Surrogate-model predictions

Task: estimate the ML-estimated HSE result for Mg on Al's site next to W on Al's site in theta-Al2O3 (space group C2/m) (remark: shallow levels aren't counted).
Answer: transition level above valence band (+2/+1) 2.22 eV